Approximate values from a learned model (not first-principles results):

ML-r2SCAN+rVV10 predicts that bilayer Pd2VSe2 (remark: this method failed a lab check) has a work of separation W_sep of 0.439 J m-2.
ML-r2SCAN+rVV10 gives bilayer NaBr(H2O)2 (remark: this method failed a lab check) a work of separation W_sep of 0.389 J m-2.
ML-r2SCAN+rVV10 predicts that bilayer CrHCl (remark: this method failed a lab check) has a work of separation W_sep of 0.255 J m-2.
ML-r2SCAN+rVV10 gives bilayer Co(OH)2 (remark: this method failed a lab check) a work of separation W_sep of 0.621 J m-2.
ML-r2SCAN+rVV10 predicts that bilayer TlNH3F3 (remark: this method failed a lab check) has a work of separation W_sep of 0.520 J m-2.
ML-r2SCAN+rVV10 gives bilayer Zr2PTe2 (remark: this method failed a lab check) a work of separation W_sep of 0.361 J m-2.
ML-r2SCAN+rVV10 predicts that bilayer Pt2SbS2 (remark: this method failed a lab check) has a work of separation W_sep of 0.545 J m-2.
ML-r2SCAN+rVV10 gives bilayer InOCl (remark: this method failed a lab check) a work of separation W_sep of 0.211 J m-2.
ML-r2SCAN+rVV10 gives bilayer FePS3 (remark: this method failed a lab check) a work of separation W_sep of 0.269 J m-2.
ML-r2SCAN+rVV10 predicts that bilayer MnBr2 (remark: this method failed a lab check) has a work of separation W_sep of 0.195 J m-2.
ML-r2SCAN+rVV10 predicts that bilayer CrGeSe4 (remark: this method failed a lab check) has a work of separation W_sep of 0.347 J m-2.
ML-r2SCAN+rVV10 predicts that bilayer Nb2Te3 (remark: this method failed a lab check) has a work of separation W_sep of 0.369 J m-2.
ML-r2SCAN+rVV10 gives bilayer Ta2Se3 (remark: this method failed a lab check) a work of separation W_sep of 0.356 J m-2.
ML-r2SCAN+rVV10 predicts that bilayer Li2TeO3 (remark: this method failed a lab check) has a work of separation W_sep of 0.274 J m-2.
ML-r2SCAN+rVV10 predicts that bilayer NbCo2Te2 (remark: this method failed a lab check) has a work of separation W_sep of 0.379 J m-2.
ML-r2SCAN+rVV10 gives bilayer NbSe4I (remark: this method failed a lab check) a work of separation W_sep of 0.269 J m-2.